To the reader: each result here is what a machine-learned model estimates the named functional would give, not a calculation or measurement. Some random noise has been added.

Question: For Al (111) deposited over 6.5 oxygen atoms per square nanometre on V-terminated aluminium diboride-type VB2 (0001) (remark: not checked against measurements), what is the relaxed work of separation (cost per unit area of detaching the film, with the impurity on the more favourable face) in surrogate r2SCAN meta-GGA? Answer: 1.95 J m-2.
The table lists the surrogate r2SCAN+rVV10 interfacial work of separation for Rh (111) on calcite-type CaCO3 (10-14) with a sheet density of 1.1e15 hydrogen atoms per cm² where the two meet (remark: this method failed a lab check: a work of adhesion's change between two substrates) as about 0.5 J m-2.
Going by surrogate r2SCAN meta-GGA, the work of separation for an overlayer of W (110) on monazite-type LaPO4 (010) with 7.0 atoms/nm² of nitrogen at the buried interface (remark: not checked against measurements) should be 0.58 J m-2.
Q: What is the surrogate HSE06 hybrid DFT association energy for neutral pair from neutral constituents (positive means attraction) for a nearest-neighbor Au_i–Ta_i pair in α-SnO? A: 0.50 eV.
If surrogate r2SCAN meta-GGA is used for LaB6 on Si (001) with germanium substituting for Si at the interface (remark: an idealized interface), the resulting interface segregation energy (lowest-energy interface site minus semiconductor bulk site) is 0.2 eV.
The surrogate HSE06 hybrid DFT number for the interstitial trapping energy (energy before capture minus energy after, neutral charge states throughout) of diamond-cubic germanium (Fd-3m) containing an interstitial carbon atom attached to a complex of one vacancy and one Si on adjoining lattice sites is 5.01 eV.
If you need the defect binding energy (pair and separate parts all uncharged, positive means bound) for a defect pair in monolayer MoTe2 with one oxygen atom in place of a host Mo atom next to cadmium occupying one Te site, surrogate HSE06 hybrid DFT gives about 1.5 eV.
The short answer is that the surrogate r2SCAN+rVV10 relaxed interfacial work of separation for Ta (110) deposited over oxygen impurities at 1.2e15 cm⁻² on molybdenum disilicide-type WSi2 (101) (remark: this method has passed no lab check, and failed one on pairs that react) is about 1.02 J m-2.
